Values estimated by a neural network (not calculations):

Tc$_3$Nb in contact with amorphous Al$_2$O$_3$ | ML-r2SCAN (remark: a learned potential made the glass) | unrelaxed work of separation 2.36 J/m²
crystalline CuWN$_2$ in contact with amorphous ZrO$_2$ | ML-r2SCAN (remark: a learned potential made the glass) | unrelaxed work of separation 1.95 J/m²
crystalline MoW in contact with amorphous HfO$_2$, interfacial oxygen 4.5 nm⁻² | ML-r2SCAN (remark: a learned potential made the glass) | unrelaxed work of separation 2.99 J/m²
BeY on amorphous ZrO2 | ML-r2SCAN (remark: a learned potential made the glass) | unrelaxed work of separation 4.14 J/m²